Rough figures, taken from calculations and perturbed at random

formula; symmetry; case; functional; remark; result
diamond cubic Si; Fd-3m; Ge on Si's site next to a vacancy of Si; approximate hybrid DFT (HSE06); -; trap level Et − Ev (0/+) -0.04 eV
alpha-alumina; -; vacancy–F defect pair (V_Al–F_O); approximate hybrid DFT (HSE06); v_Al can rearrange into a lower defect; pair binding energy for F_O⁺ + V_Al⁻ → (F_O–V_Al)⁰ (energy released on pairing) 1.63 eV
wurtzite AlN; P63mc; Zn on Al's site next to Zr on Al's site; approximate hybrid DFT (HSE06); -; pair binding energy for neutral pair from neutral constituents (energy released on pairing) 4.25 eV
hexagonal boron nitride; -; vacancy–Mg defect pair (V_N–Mg_B); approximate hybrid DFT (HSE06); at or just beyond a band edge in HSE06; trap level Et − Ev (+/2+) 0.47 eV
carbon (C); Fd-3m, no. 227; C–Mg defect pair (C_i–Mg_C); approximate hybrid DFT (HSE06); Mg_C–C_i(+2) has rearranged away from the named sites; pair binding energy for Mg_C⁺ + C_i⁺ → (Mg_C–C_i)²⁺ (energy released on pairing) 7.88 eV
4H-silicon carbide; -; H–Ge defect pair (H_i–Ge_Si); approximate hybrid DFT (HSE06); -; trap level Et − Ev (−/+) 1.48 eV
monoclinic hafnium oxide; -; Mg–Ca defect pair (Mg_Hf–Ca_Hf); approximate hybrid DFT (HSE06); Ca_Hf–Mg_Hf(-4) may not be converged; pair binding energy for Fermi energy at the conduction band edge (energy released on pairing) -0.49 eV
molybdenite (molybdenum disulfide); P63/mmc, no. 194; H–H defect pair (H_i–H_i); approximate hybrid DFT (HSE06); -; pair binding energy for Fermi energy at mid-gap (energy released on pairing) 1.44 eV
baddeleyite (zirconia); -; Si–La defect pair (Si_Zr–La_Zr); approximate hybrid DFT (HSE06); "the host may rearrange around La_Zr–Si_Zr(+2); the host may rearrange around La_Zr(+2)"; pair binding energy for Fermi level at the host's own trapped hole's level (energy released on pairing) 0.52 eV
zircon-type hafnium silicate; -; diffusion of interstitial As, q=+3; approximate DFT (r2SCAN); -; migration barrier for 3D percolation 1.34 eV
HfZrO4; Pc; F on O's site next to Ti on Hf's site, an ordered alloy; approximate hybrid DFT (HSE06); the host may rearrange around Ti_Hf(+2); pair binding energy for Fermi level at the host's own trapped hole's level (energy released on pairing) -0.07 eV
rutile GeO2; P42/mnm; Si on Ge's site next to a vacancy of Ge; approximate hybrid DFT (HSE06); "Si_Ge–v_Ge(-4) may not be converged; Si_Ge–v_Ge can rearrange into a lower defect; v_Ge(-4) may not be converged; v_Ge can rearrange into a lower defect"; pair binding energy for Si_Ge⁰ + V_Ge⁴⁻ → (Si_Ge–V_Ge)⁴⁻ (energy released on pairing) 0.51 eV
wurtzite ZnO; P63mc; Ag on Zn's site next to a vacancy of Zn; approximate hybrid DFT (HSE06); -; pair binding energy for Ag_Zn⁰ + V_Zn⁻ → (Ag_Zn–V_Zn)⁻ (energy released on pairing) 0.82 eV
sphalerite zinc telluride; -; vacancy–N defect pair (V_Te–N_Te); approximate hybrid DFT (HSE06); "the host may rearrange around N_Te–v_Te(-1); N_Te–v_Te can rearrange into a lower defect"; trap depth Ec − Et (−/+) 0.7 eV
low quartz (silica); -; S–C defect pair (S_O–C_O); approximate hybrid DFT (HSE06); -; trap level Et − Ev (0/+) 3.85 eV
zinc-blende ZnS; F-43m; Zn vacancy; approximate hybrid DFT (HSE06); -; trap level Et − Ev (2−/0) 0.31 eV